Learned estimates of DFT results for real and hypothetical materials:

compound  space group  case  theory  remark  result
AgAsBa2Se  P63/mmc  -  ML-r2SCAN+rVV10  -  predicted band gap 0.70 eV
amorphous La61Ta39 oxynitride with 8% N  -  -  ML-r²SCAN  a learned potential made the glass  static dielectric constant 22.7
film of Pb3Pt on amorphous HfSiO4  -  -  ML-r²SCAN  a learned potential made the glass; this method failed a lab check  Φ_m,eff 4.24 eV
hexagonal Na3Sb(10-10) grown on orthorhombic KNbO3(010)  -  -  ML-r2SCAN+rVV10 with HSE06 band edges  -  valence-band edge of Na3Sb above that of KNbO3 3.25 eV
non-crystalline LaTiWOx (La:Ti:W = 64:23:13)  -  -  ML-r²SCAN  a learned potential made the glass  static dielectric constant 23.0
Rh(100)/single-layer α-In2Se3 (tetrahedral In down) contact  -  -  ML-r2SCAN+rVV10 with HSE06 band edges  this method failed a lab check  E_c − E_F at the interface 0.14 eV
TiTa6Sn  Amm2  neutral Sn vacancy, Sn-rich  ML-r²SCAN  -  ΔE_f 3.48 eV
tetragonal Nd2O2Te(101) grown on cubic Ge(111)  -  -  ML-r2SCAN+rVV10 with HSE06 band edges  4f levels left out  valence-band edge of Nd2O2Te above that of Ge -0.35 eV
IrTe2/single-layer MoSi2N4 contact  -  -  ML-r2SCAN+rVV10 with HSE06 band edges  this method failed a lab check  E_c − E_F at the interface 1.37 eV
Ca2Y(CO3)2F3  Pbcn  Mg on Y's site  ML-r2SCAN with HSE06 band edges  further charges may be stable  acceptor level (0/-1) above E_v 2.07 eV
As3KTe5  Cmc21  -  ML-r2SCAN+rVV10  -  formation enthalpy -0.20 eV atom⁻¹
BeS2Zn  Pmc21  S-on-Zn antisite (S_Zn)  ML-DD-RSH-CAM  further charges may be stable  donor level (+1/0) above E_v 1.15 eV
Y-terminated aluminium diboride-structured YB2(0001) covered by Cu3Au(111)  -  -  ML-r2SCAN+rVV10  this method failed a lab check  reversible work per unit area to separate the interface into two free surfaces 3.16 J/m^2
Cr2Pt2Rh(001) surface  I4mm  -  ML-r²SCAN  -  electron work function 4.88 eV
post-aragonite barium carbonate  -  As incorporated on the O sublattice (As_O)  ML-HSE  further charges may be stable  donor level (+1/0) above E_v 2.29 eV
BiNa2ScTe4  P2/m  Sc vacancy defect (Vac_Sc)  ML-HSE  further charges may be stable  acceptor level (0/-1) above E_v 0.21 eV
Cu4IrMg(311) surface  Cmmm  -  ML-r²SCAN  -  specific surface energy 1.67 J/m^2
IrSiV(112) surface  Pnma  -  ML-r2SCAN+rVV10  -  electron work function 4.83 eV
monoclinic As2Te3(001) grown on cubic GaAs(111)B, fit 2  -  -  ML-r2SCAN+rVV10 with HSE06 band edges  -  valence-band edge of As2Te3 above that of GaAs -0.28 eV
ZnO(10-10)/Ni2Ge interface  -  -  ML-r²SCAN  -  interface energy E_int 1.40 J/m^2
zinc tin nitride  Pna21  Ga incorporated on the Sn sublattice (Ga_Sn)  an ML model of the study of a defect (r2SCAN, against HSE06's band edges)  further charges may be stable  E_form (mid-gap Fermi level, growth conditions favoring the defect) 1.30 eV
BHf2PtRh5  P4/mmm  -  ML-r²SCAN  -  plasma frequency ω_p 3.69 eV
interface of InxGa1−xAs (x = 0.875) with In0.375Al0.125Ga0.5As, (001) orientation, at the in-plane lattice constant of In0.5Al0.5As  -  -  ML-HSE06 + SOC  this method failed a lab check  conduction-band edge of In0.375Al0.125Ga0.5As above that of In0.875Ga0.125As 0.34 eV
Br2Cd3  Fddd  -  ML-r²SCAN  -  predicted band gap 0.94 eV
zinc metagermanate  R3c  S incorporated on the O sublattice (S_O)  ML-r2SCAN with HSE06 band edges  further charges may be stable  donor level (+1/0) above E_v 1.29 eV
InGaAs2(001)/Ca2In interface  -  -  ML-r²SCAN  -  interface energy E_int -1.26 J/m^2
film of Cd3Zr on amorphous Al2O3  -  -  ML-r²SCAN  a learned potential made the glass; this method failed a lab check  Φ_m,eff 3.73 eV
1T-TaS2/single-layer WSi2N4 contact  -  -  ML-r2SCAN+rVV10 with HSE06 band edges  this method failed a lab check  E_c − E_F at the interface 2.18 eV
Ru  P63/mmc  dilute Si solute  ML-r²SCAN  -  solution energy relative to the elemental solute -0.48 eV
Ga2InP3(010) surface  Imm2  -  ML-r²SCAN  -  ionization potential (IP) 5.53 eV
Hf6PdCu  I4/mmm  (103) surface  ML-r²SCAN  -  electron work function 3.87 eV
cubic ZnSe(110) grown on cubic CaSe(100)  -  -  ML-r2SCAN+rVV10 with HSE06 band edges  -  valence-band edge of ZnSe above that of CaSe -0.11 eV